Q: What does ML-r2SCAN+rVV10 with HSE06 band edges give for P-4m2 AlGaAs2(100) [zincblende (110)] on I-4 Cu2ZnSnS4(100)?
A: The valence-band offset (AlGaAs2 minus Cu2ZnSnS4) is 0.19 eV.

Task: estimate the ML-r2SCAN+rVV10 with HSE06 band edges result for rhombohedral YOF(0001) grown on hexagonal MoTe2(0001).
Answer: valence-band offset (YOF minus MoTe2) -2.39 eV